Calculated results with some random noise added

| Crystal | Symmetry | Case | Method | Remark | Result |
|---|---|---|---|---|---|
| germanium | - | first-neighbour pair formed by a single O interstitial and Sn at a site normally held by Ge | approximate HSE06 | - | pair binding energy at total charge 0 -0.21 eV |
| HfZrO4 | Pc | single La atom replacing Zr with one Y atom in place of a host Zr atom as its nearest neighbour, an ordered alloy | approximate HSE06 | - | binding energy (positive if they attract) (La_Zr(-1) + Y_Zr(-1) → La_Zr–Y_Zr(-2)) -0.39 eV |
| monoclinic HfO2 | - | Ta_Hf-Y_Hf pair | approximate HSE06 | - | fixed-charge binding energy (q = 0) 0.28 eV |
| monoclinic ZrO2 | - | nearest-neighbor pair of Ti at a Zr site and substitutional Sc on the Zr sublattice | approximate HSE06 | the host may rearrange around Sc_Zr–Ti_Zr(+2); the host may rearrange around Sc_Zr(+1) | complex binding energy for total charge +2 0.13 eV |
| diamond cubic Si | - | selenium on the silicon site paired with a nickel interstitial | approximate HSE06 | - | binding energy (positive if they attract) (Fermi level at mid-gap) 0.27 eV |
| periclase (MgO) | - | sodium substituting for magnesium beside a Li_Mg substitution | approximate HSE06 | - | complex binding energy for total charge -2 -0.14 eV |
| zinc-blende AlAs | - | Be at an Al site paired with a H interstitial | approximate HSE06 | - | binding energy (positive if they attract) (Be_Al(-1) + H_i(+1) → Be_Al–H_i(0)) 1.34 eV |
| 2H-MoS2 | - | P_S-W_Mo pair | approximate HSE06 | - | binding energy (positive if they attract) (P_S(-1) + W_Mo(0) → P_S–W_Mo(-1)) 0.29 eV |
| litharge-type SnO | - | first-neighbour pair formed by substitutional Na on the Sn site and the O vacancy | approximate HSE06 | - | E_B (neutral) 0.2 eV |
| zircon (ZrSiO4) | - | interstitial H atom immediately neighbouring a vacancy left by a missing Zr atom | approximate HSE06 | - | complex binding energy, v_Zr(-2) + H_i(+1) → v_Zr–H_i(-1) 2.33 eV |
| c-BN | - | 1NN complex of the C_N substitutional defect with Be at a site normally held by B | approximate HSE06 | - | neutral-state association energy 1.51 eV |
| fluorite CaF2 | - | 1NN complex of O substituting for F with one F atom in an interstitial position | approximate HSE06 | O_F–F_i(+1) has rearranged away from the named sites; the host may rearrange around O_F(+1) | reaction energy gain for O_F(+1) + F_i(0) → O_F–F_i(+1) 1.4 eV |
| bulk 2H-WS2 | - | Cl on the S site paired with Re at a W site | approximate HSE06 | the donor level of Re_W is probably too deep | neutral complex dissociation energy 1.42 eV |
| low quartz (SiO2) | - | substitutional C on the O site as a nearest neighbour of the V_O defect | approximate HSE06 | C_O–v_O(-2) has rearranged away from the named sites | pair binding energy (C_O(-2) + v_O(0) → C_O–v_O(-2)) 0.69 eV |
| zinc-blende GaAs | - | As replacing a Ga atom next to Se in place of one As atom | approximate HSE06 | - | reaction energy gain for As_Ga(0) + Se_As(+1) → As_Ga–Se_As(+1) 0.76 eV |
| β-Ga2O3 | C2/m | complex of H at an interstitial site and Ca occupying one Ga site at nearest-neighbour separation | approximate HSE06 | - | binding energy with the Fermi level at the conduction band's bottom 0.99 eV |
| beta-Si3N4 | - | nearest-neighbor pair of an Al_Si substitution and substitutional aluminum on the silicon sublattice | approximate HSE06 | - | binding energy (positive if they attract) (between neutral defects) 0.05 eV |
| cubic InP | F-43m | extra, interstitial H atom beside Sn at an In site | approximate HSE06 | - | defect-pair binding energy for Sn_In(+1) + H_i(-1) → Sn_In–H_i(0) 0.89 eV |
| sapphire (Al2O3) | - | Ga_Al substitutional defect immediately neighbouring the O_i defect | approximate HSE06 | the host may rearrange around Ga_Al–O_i(+2) | binding energy (positive if they attract) (Ga_Al(+1) + O_i(+1) → Ga_Al–O_i(+2)) 0.53 eV |
| 4H-SiC | P63mc | single Ga atom replacing Si and substitutional N on the C site side by side | approximate HSE06 | - | pair binding energy at total charge 0 1.1 eV |
| bixbyite In2O3 | - | nearest-neighbour pair of the F_i defect and Zr substituting for In | approximate HSE06 | F_i can rearrange into a lower defect | binding energy (positive if they attract) (Fermi level at mid-gap) 0.74 eV |